Machine-learning estimates, not calculations

When Pm-3m KMgF3(100) on Fm-3m CaTe(100) is calculated with surrogate r²SCAN+rVV10, the interfacial work of separation is 0.45 J/m^2.
We ran surrogate r²SCAN+rVV10 on the Ta(110)/Sc3InN(110) interface and found that its interfacial work of separation is 2.43 J/m^2.
We ran surrogate r²SCAN+rVV10 on the PaN(111)/1T'-MoTe2(001) interface and found that its interfacial work of separation is 2.28 J/m^2.
We ran surrogate r²SCAN+rVV10 on the BaNbO3(100)/rhombohedral CuAlO2(01-12) interface (remark: this method failed a lab check: work of separation) and found that its interfacial work of separation is 1.6 J/m^2.
We ran surrogate r²SCAN+rVV10 on Im-3m W(110) on Cmcm CsCuO(100) (remark: this method failed a lab check: work of separation) and found that its interfacial work of separation is 1.33 J/m^2.
When the TaS2(0001)/Cu2CdSiTe4(110) interface is calculated with surrogate r²SCAN+rVV10 (remark: this method failed a lab check: work of separation), the interfacial work of separation is 0.44 J/m^2.
We ran surrogate r²SCAN+rVV10 on the Cu2SiSe3(010)/cubic PbTiO3(110) interface and found that its interfacial work of separation is 1.44 J/m^2.
We ran surrogate r²SCAN+rVV10 on the 4H SiC(0001)B/CaO2H2(0001) interface and found that its interfacial work of separation is 3.98 J/m^2.
We ran surrogate r²SCAN+rVV10 on the orthorhombic CsPbBr3(010)/AlAs(110) interface and found that its interfacial work of separation is 0.55 J/m^2.
When Pnnm FeP2(001) on F-43m BN(110) is calculated with surrogate r²SCAN+rVV10, the interfacial work of separation is 1.23 J/m^2.
When the LaZn(100)/MoGe2(100) interface is calculated with surrogate r²SCAN+rVV10, the interfacial work of separation is 2.94 J/m^2.
We ran surrogate r²SCAN+rVV10 on the Fe(110)/VSi-terminated V3Si(001) interface (remark: this method has passed no lab check, and failed one on pairs that react) and found that its interfacial work of separation is 4.7 J/m^2.
When the HoMg(110)/Cs2GeF6(110) interface is calculated with surrogate r²SCAN+rVV10 (remark: this method failed a lab check: work of separation), the interfacial work of separation is 0.99 J/m^2.
We ran surrogate r²SCAN+rVV10 on the TiRe(111)/AgScO2(01-12) interface (remark: this method failed a lab check: work of separation) and found that its interfacial work of separation is 2.39 J/m^2.
When the HfSe3(10-1)/AgI(110) interface is calculated with surrogate r²SCAN+rVV10, the interfacial work of separation is 0.21 J/m^2.
When the MgB2(10-10)/Nb5B6(010) interface is calculated with surrogate r²SCAN+rVV10, the interfacial work of separation is 5.38 J/m^2.